Estimated by a model fitted to DFT

Formula; Symmetry; System; Functional; Result
ferroelectric orthorhombic HfO₂; -; S_{O}–Hᵢ; ML-predicted HSE06; pairing energy for Fermi level at the host's own trapped hole's level (positive means attraction) -1.07 eV
alpha-Al₂O₃; R3̄c; Ca_{Al}–Mo_{Al}; surrogate HSE06; pairing energy for neutral defects (positive means attraction) 4.04 eV
bixbyite In₂O₃; -; Be_{In}–Ca_{In}; estimated HSE06; pairing energy for Be_{In} (q = +1) + Ca_{In} (q = 0) → (Be_{In}–Ca_{In}) (q = +1) (positive means attraction) 1.24 eV
monoclinic ZrO₂; P2₁/c; Si_{Zr}–Nᵢ; surrogate HSE06; pairing energy for Si_{Zr} (q = 0) + Nᵢ (q = +3) → (Si_{Zr}–Nᵢ) (q = +3) (positive means attraction) 2.22 eV
wurtzite GaN; P63mc; In on Ga's site next to Re on Ga's site; ML-estimated HSE06; pairing energy for Fermi energy at the valence band edge (positive means attraction) -0.06 eV
2H-AlN; -; B_{Al}–Crᵢ; estimated HSE06; pairing energy for Fermi energy at the conduction band edge (positive means attraction) 1.32 eV
rutile TiO₂; -; Mn_{Ti}–V_{Ti}; surrogate HSE06; pairing energy for Mn_{Ti} (q = +2) + V_{Ti} (q = 0) → (Mn_{Ti}–V_{Ti}) (q = +2) (positive means attraction) 0.28 eV
3C-SiC; F4̄3m; In_{Si}–Mg_{C}; surrogate HSE06; pairing energy for Fermi energy at the conduction band edge (positive means attraction) -0.61 eV
cubic InP; F4̄3m; Al_{In}–Se_{P}; ML-predicted HSE06; pairing energy for neutral defects (positive means attraction) -0.05 eV
InGaZnO₄; P2/m; N_{O}–Sc_{Ga}, atomically ordered alloy; ML-estimated HSE06; pairing energy for N_{O} (q = +5) + Sc_{Ga} (q = 0) → (N_{O}–Sc_{Ga}) (q = +5) (positive means attraction) -0.37 eV
A-type La₂O₃; -; S_{O}–Laᵢ; ML-HSE06; pairing energy for S_{O} (q = 0) + Laᵢ (q = +1) → (S_{O}–Laᵢ) (q = +1) (positive means attraction) 0.54 eV
rutile GeO2; P42/mnm; I on O's site next to N on O's site; estimated HSE06; pairing energy for I_{O} (q = +1) + N_{O} (q = 0) → (I_{O}–N_{O}) (q = +1) (positive means attraction) 0.3 eV
low quartz (SiO₂); -; Sn_{Si}–Sn_{Si}; ML-HSE06; pairing energy for Sn_{Si} (q = -1) + Sn_{Si} (q = -1) → (Sn_{Si}–Sn_{Si}) (q = -2) (positive means attraction) -0.32 eV
beta-Ga₂O₃; -; Liᵢ–Oᵢ; estimated HSE06; pairing energy for Liᵢ (q = +1) + Oᵢ (q = -2) → (Liᵢ–Oᵢ) (q = -1) (positive means attraction) 1.68 eV
beta-Si3N4; P63/m; Ti on Si's site next to interstitial K; ML-HSE06; pairing energy for Ti_{Si} (q = -2) + Kᵢ (q = +1) → (Ti_{Si}–Kᵢ) (q = -1) (positive means attraction) 2 eV
ordered Hf₀.₅Zr₀.₅O₂; Pc; Si_{Hf}–Fᵢ, atomically ordered alloy; ML-HSE06; pairing energy for Fermi energy at mid-gap (positive means attraction) 0.75 eV